A fitted model's guesses for possibly hypothetical materials (not calculations)

At the ML-r2SCAN shifted to the HSE06 gap level, Hg2HfS4 (mercury hafnium sulfide) (No. 65) shows an optical birefringence at 589 nm of 0.40.